Calculated results with some random noise added

{"compound": "zinc-blende GaAs", "system": "interstitial H next to interstitial H", "method": "approximate HSE06", "binding energy (positive if they attract) (H_i(-1) + H_i(+1) → H_i–H_i(0)) [eV]": 2.09}
{"compound": "wurtzite GaN", "system": "nearest-neighbour configuration of one In atom in place of a host Ga atom and substitutional Si on the Ga site", "method": "approximate HSE06", "binding energy (positive if they attract) (In_Ga(0) + Si_Ga(+1) → In_Ga–Si_Ga(+1)) [eV]": 0.33}
{"compound": "baddeleyite-type HfO2", "system": "single C atom replacing O as a nearest neighbour of S occupying one O site", "method": "approximate HSE06", "remark": "the host may rearrange around C_O–S_O(+8); C_O–S_O(+8) may not be converged; the host may rearrange around C_O(+6); C_O(+6) may not be converged; a level of C_O–S_O may be missing", "binding energy (positive if they attract) (C_O(+6) + S_O(+2) → C_O–S_O(+8)) [eV]": -0.67}
{"compound": "alpha-quartz SiO2", "space_group": "P3221", "system": "interstitial O and the Sn-on-Si substitution side by side", "method": "approximate HSE06", "pair binding energy (Sn_Si(0) + O_i(+1) + h⁺ → Sn_Si–O_i(+2)) [eV]": 1.5}
{"compound": "α-Al2O3", "system": "Ga_Al-Ti_Al complex", "method": "approximate HSE06", "remark": "some electrons of Ga_Al(-2) may be the host's own", "binding energy evaluated at the conduction band's bottom [eV]": -0.81}
{"compound": "tungstenite (WS2)", "space_group": "P63/mmc", "system": "substitutional carbon on the sulfur sublattice paired with tantalum on the tungsten site", "method": "approximate HSE06", "binding energy (positive if they attract) (Fermi level at the conduction band's bottom) [eV]": -0.8}
{"compound": "diamond cubic Si", "space_group": "Fd-3m", "system": "single Si interstitial adjacent to Sb substituting for Si", "method": "approximate HSE06", "binding energy (positive if they attract) (between neutral defects) [eV]": -0.23}
{"compound": "rhombohedral LaAlO3", "space_group": "R-3c", "system": "O vacancy beside the La vacancy", "method": "approximate HSE06", "fixed-charge binding energy for v_La(-3) + v_O(0) → v_La–v_O(-3) [eV]": 0.41}